crystal, symmetry, method, predicted bandgap energy [eV]
GeSi5As4, "C2/m, No. 12", ML-DFT-HSE06, 1.30
La2Ti6Bi4S14O7, "Pmn2_1, No. 31", ML-DFT-HSE06, 1.53
thallium strontium lutetium oxide (Tl3Sr2LuO8), "P2_1/m, No. 11", ML-DFT-HSE06, 1.85
barium lutetium silver sulfide (Ba3Lu3Ag5S10), "P2_1, No. 4", ML-HSE06+D3, 2.29
C12H8FeN4Se2, "C2/c, No. 15", ML-DFT-HSE06, 2.12
lanthanum indium sulfide (LaInS3), "Fd-3m, No. 227", ML-DFT-HSE06, 1.61
SnSi7N10, Pc, ML-DD-RSH-CAM with spin-orbit coupling, 4.56
sodium zirconium fluoride (Na5Zr2F13), "P6_3/mmc, No. 194", ML-DFT-HSE06, 8.28
CsHfNiSeS3, P-1, ML-DFT-HSE06, 1.18
SrBaBiSbO6, "P222, No. 16", ML-DFT-HSE06, 2.85
Sr(IO3)2·H2O, "P2_1/c, No. 14", ML-DFT-HSE06, 5.25
niobium silver silicide (NbAgSi), "F-43m, No. 216", ML-G0W0 with spin-orbit coupling, 0.32
Y2SiP4, "Cmmm, No. 65", ML-DFT-HSE06, 0.00
In4Ni6Se3S, P63mc, ML-DFT-HSE06, 0.00
In2CO, "Pmmn, No. 59", ML-DFT-HSE06, 0.04
C17H18O4S, "P2_1, No. 4", ML-DD-RSH-CAM with spin-orbit coupling, 6.37